ML estimates for materials that may not exist (not calculations).

Crystal	Space group	Functional	Minimum plasma frequency [eV]
Fe$_2$La$_6$Te$_3$S	C2	ML-r2SCAN+rVV10	0.80